Surrogate-model predictions

| Crystal | Method | Remark | W$_{sep}$ [J m⁻²] |
|---|---|---|---|
| Sr(111) deposited on HfC(110) | ML-estimated r²SCAN+rVV10 | this method has passed no lab check, and failed one on pairs that react | 2.72 |